Surrogate-model predictions

Formula	Space group	Case	Theory	Remark	Result
wurtzite AlN	-	C_N substitution paired with Zn in place of one Al atom	ML-HSE06	shallow levels aren't counted	energy of the +3/+2 transition above the valence band top 0.95 eV
litharge-type SnO	-	Al occupying one Sn site with interstitial F as its nearest neighbour	ML-estimated HSE06	shallow levels aren't counted	thermodynamic charge transition level (0/-1) from the valence band 0.56 eV
wurtzite ZnO	P63mc	first-neighbour pair formed by Zn at a site normally held by O and an interstitial Li atom	ML-HSE06	shallow levels aren't counted	thermodynamic charge transition level (+5/+3) from the valence band 0.58 eV
α-quartz SiO2	-	one C atom in place of a host O atom and one Si atom in an interstitial position side by side	ML-predicted HSE06	shallow levels aren't counted	ε(+1/0) above the valence band maximum 4.77 eV
baddeleyite-type HfO2	-	extra, interstitial copper atom beside tungsten substituting for hafnium	ML-estimated HSE06	shallow levels aren't counted	location of ε(+4/+3) above the valence band edge 1.73 eV
orthorhombic Si2N2O	-	Te_O-Te_O pair	estimated HSE06	shallow levels aren't counted	ε(+2/+1) referenced to the valence band edge 1.1 eV
α-Al2O3	R-3c	Mn_Al-Te_O pair	ML-estimated HSE06	shallow levels aren't counted	(+4/+3) level measured from the valence band maximum 0.29 eV
zinc-blende GaAs	-	complex of carbon on the arsenic site and an iron atom occupying a gallium site	surrogate HSE06	shallow levels aren't counted	-1/-2 charge-state transition energy above the VBM 0.93 eV
cubic diamond (C)	-	N_C-Pd_C pair	ML-estimated HSE06	shallow levels aren't counted	0/-1 level, VBM-referenced 3.04 eV
bixbyite In2O3	-	Be-on-In substitution paired with substitutional Fe on the In site at nearest-neighbour distance	ML-estimated HSE06	shallow levels aren't counted	+2/+1 ionization level above the VBM 0.37 eV
3C-SiC	-	substitutional Bi on the Si site paired with the Cu_Si substitutional defect at nearest-neighbour distance	ML-predicted HSE06	shallow levels aren't counted	thermodynamic +1/0 level above the valence band 0.11 eV
crystalline InGaZnO4, with Ga and Zn ordered in rows	-	complex of Be in place of one In atom and a Na atom occupying a Ga site	ML-predicted HSE06	shallow levels aren't counted	transition level above valence band (+1/0) 0.53 eV
rhombohedral LaAlO3	-	complex of As replacing an O atom and a V_O vacancy	ML-estimated HSE06	shallow levels aren't counted	+1/0 thermodynamic level (from VBM) 3.98 eV
beta-Si3N4	-	Nb-on-Si substitution immediately neighbouring a single O atom replacing N	estimated HSE06	shallow levels aren't counted	E(0/-1) − E_VBM 4.03 eV
wurtzite GaN	-	Na_Ga substitution next to S at a N site	surrogate HSE06	shallow levels aren't counted	thermodynamic charge transition level (+1/0) from the valence band 0.38 eV
zinc-blende InP	-	nearest-neighbor pair of a vacant In site and an Ag_In substitution	ML-HSE06	shallow levels aren't counted	transition level above valence band (-1/-2) 0.87 eV